Estimated by a model fitted to DFT

[ML-estimated HSE06] rutile TiO2, Sn on Ti's site next to a vacancy of O (remark: shallow levels aren't counted): +2/+1 ionization level above the VBM = 3 eV
[ML-predicted HSE06] α-Al2O3 [R-3c], complex of B at an Al site and a K_i interstitial: energy released by the reaction B_Al(-2) + K_i(-1) → B_Al–K_i(-3) = 1.73 eV
[ML-estimated HSE06] wurtzite GaN, N_i defect and the Li_Ga substitutional defect side by side: binding energy at E_F = the conduction band's bottom = 0.46 eV
[ML-HSE06] zircon, ZrSiO4, complex of Si in place of one O atom and the Zr vacancy: pair binding energy for a Fermi level at the valence band's top = 3.94 eV
[ML-estimated HSE06] zinc-blende ZnS, nearest-neighbour pair of a single F atom replacing S and substitutional Sc on the Zn site: equilibrium binding energy at the valence band's top = -0.1 eV
[ML-estimated HSE06] monoclinic ZrO2 [P21/c], N interstitial with Li on the Zr sublattice as its nearest neighbour (remark: shallow levels aren't counted): ε(-4/-5) − E_V = 4.41 eV
[surrogate HSE06] monoclinic HfO2, nearest-neighbour pair of an extra Cu atom between lattice sites and substitutional Nb on the Hf site: binding energy evaluated at the host's own trapped hole's level = -0.8 eV
[ML-HSE06] zinc-blende GaAs, complex of one Si atom in place of a host As atom and an extra Cr atom between lattice sites at nearest-neighbour separation: Fermi-level-dependent binding energy at mid-gap = 0.56 eV
[ML-HSE06] cubic In2O3, titanium at the indium position paired with vanadium in an interstitial position: binding energy Eb (positive = bound) for Ti_In⁺ + vanadium_i⁺ ⇌ (Ti_In-vanadium_i)²⁺ = -0.11 eV
[ML-HSE06] In0.5Ga0.5As, with In and Ga in alternate (001) planes (the real alloy is mostly random), Y at a site normally held by In as a nearest neighbour of an extra H atom between lattice sites: binding energy (positive if they attract) (between neutral defects) = 0.17 eV
[surrogate HSE06] low quartz (SiO2), first-neighbour pair formed by a single Nb atom replacing Si and substitutional Mg on the Si site: energy released by the reaction Mg_Si(0) + Nb_Si(+1) → Mg_Si–Nb_Si(+1) = 1.66 eV
[ML-HSE06] crystalline InGaZnO4, with Ga and Zn ordered in rows, nearest-neighbor pair of gallium at a zinc site and calcium in place of one zinc atom: neutral complex dissociation energy = 0.06 eV